Estimated by a model fitted to DFT

AlN (P63mc), As migration by the vacancy mechanism, wurtzite, on N's site, paired with a vacancy of N, charge -1
functional: estimated r2SCAN
migration barrier: 4.95 eV

rutile GeO2 (P42/mnm), vacancy of Ge next to interstitial Na
functional: ML-predicted HSE06
remark: shallow levels aren't counted
transition level above valence band (-2/-3): 1.54 eV

zircon-type ZrSiO4, Ga–F defect pair (Ga_{Si}–F_{O})
functional: ML-estimated HSE06
remark: shallow levels aren't counted
transition level above valence band (0/-2): 5.82 eV

alpha-SnO, N–C defect pair (N_{O}–C_{O})
functional: surrogate HSE06
binding energy (positive if they attract) (between neutral defects): 0.98 eV

diamond-cubic Ge (Fd-3m), Li–F defect pair (Li_{i}–F_{Ge})
functional: estimated HSE06
remark: shallow levels aren't counted
transition level above valence band (0/-1): 0.71 eV

ZnO (P63mc), C migration by the interstitial mechanism, wurtzite, charge 0
functional: ML-predicted r2SCAN
migration barrier: 1.48 eV

cubic Sc2O3, Te–Al defect pair (Te_{O}–Al_{Sc})
functional: estimated HSE06
binding energy (positive if they attract) (Al_Sc(0) + Te_O(-2) → Al_Sc–Te_O(-2)): 1.29 eV

monoclinic ZrO2 (P21/c), Ga on Zr's site next to interstitial Ni
functional: estimated HSE06
binding energy (positive if they attract) (Ga_Zr(-1) + Ni_i(-1) → Ga_Zr–Ni_i(-2)): 0.71 eV

diamond cubic Si (Fd-3m), interstitial H next to interstitial Li
functional: ML-estimated HSE06
remark: shallow levels aren't counted
transition level above valence band (+2/0): 0.09 eV

HfO2 (Pca21), La on Hf's site next to interstitial K
functional: estimated HSE06
binding energy (positive if they attract) (Fermi level at the conduction band's bottom): 0.32 eV

2H-WSe2 (P63/mmc), Sn on W's site next to Ti on W's site
functional: surrogate HSE06
remark: shallow levels aren't counted
transition level above valence band (-1/-2): 0.61 eV

corundum (Al2O3), Sn–Br defect pair (Sn_{Al}–Br_{O})
functional: ML-predicted HSE06
binding energy (positive if they attract) (Br_O(+1) + Sn_Al(-1) → Br_O–Sn_Al(0)): 1.05 eV